# Output of a DFT surrogate for materials that may not exist

compound	theory	remark	predicted Tauc gap [eV]
aluminum yttrium scandium oxynitride glass (Al0.63Y0.29Sc0.08O0.965N0.357)	ML-r2SCAN with HSE06's shift	a learned potential made the glass; this method failed a lab check	4.36
Al–Ge–Si glass (21 at.% Al, 23 at.% Ge and 56 at.% Si)	ML-r2SCAN with HSE06's shift	a learned potential made the glass; this method failed a lab check	1.32
Ga–As–Te glass (33 at.% Ga, 21 at.% As and 46 at.% Te)	ML-r2SCAN with HSE06's shift	a learned potential made the glass; this method failed a lab check	0.92
amorphous Ge22Sb19Te35Se24	ML-r2SCAN with HSE06's shift	a learned potential made the glass; this method failed a lab check	0.82
amorphous Si82Fe11Ca7 oxide	ML-r2SCAN with HSE06's shift	a learned potential made the glass; this method failed a lab check	5.17
Ba–Ge–Se glass (14 at.% Ba, 23 at.% Ge and 63 at.% Se)	ML-r2SCAN with HSE06's shift	a learned potential made the glass; this method failed a lab check	1.92
lutetium aluminum oxynitride glass (Lu0.9Al0.1O0.516N0.656)	ML-r2SCAN with HSE06's shift	a learned potential made the glass; this method failed a lab check	3.05
amorphous W83Si17 oxide	ML-r2SCAN with HSE06's shift	a learned potential made the glass; this method failed a lab check	4.03